Approximate values: calculated results with some random noise added.

The lowest energy found relative to the nearest-neighbour configuration for defects 5.08 Å apart in charge state 0 obtained with approximate r²SCAN for Re incorporated on the Mo sublattice adjacent to P incorporated on the S sublattice (Re(Mo)–P(S)) in 2H-molybdenum disulphide (P6₃/mmc) is about 0.3 eV.
We consider the second variant of the (112̄3) grain boundary in ruthenium with its loosely packed atom missing, for which the approximate r2SCAN (VASP, on a learned potential's structure, cutoff ev: 450, mesh ang: 32, semicore: True) segregation energy per defect is -0.92 eV.
For Li at an interstitial site adjacent to substitutional In (Liᵢ–In(Ge)) in diamond-cubic germanium (Fd3̄m), the pair binding energy (neutral pair from neutral constituents, > 0 is attractive) expected from approximate HSE06 is 1.14 eV.
For a system consisting of Zn incorporated on the In sublattice adjacent to F incorporated on the O sublattice (Zn(In)–F(O)) in c-indium(III) oxide, the approximate HSE06 pair binding energy (F(O)• + Zn(In)× → (F(O)–Zn(In))•, > 0 is attractive) is about 0.55 eV.
Q: What is the approximate r2SCAN+rVV10 with HSE06 band edges Schottky barrier Φp for the Ru(101̄1)–single-layer MoSSe (Se side down) interface (remark: this method failed a lab check: a barrier's change between two contacts, against spectra)? A: about 0.91 eV.
The value we adopt for the approximate r2SCAN+rVV10 with HSE06 band edges conduction-band edge of Mg₂Si above that of AgGaS₂ of I4̄2d AgGaS₂(110) covered by Fm3̄m Mg₂Si(111) is about -0.32 eV.
The short answer is that the approximate r²SCAN energy change on moving the impurity from the main interface site to the Ga site in the bulk of GaAs for Fe in place of Al or Ga at the interface of Al0.5Ga0.5As on GaAs(001) (1.56×10¹⁴ per cm²) is about -0.07 eV.
Within approximate HSE06, the ε(0/-) − Ev for Zn incorporated on the Cu sublattice adjacent to Na incorporated on the Cu sublattice (Zn(Cu)–Na(Cu)) in cuprite copper(I) oxide comes to 1.53 eV.
Based on approximate HSE06, the ε(+/0) − Ev for In on Hf's site next to interstitial Cu in monoclinic HfO2 (P21/c) is estimated at 2.49 eV.
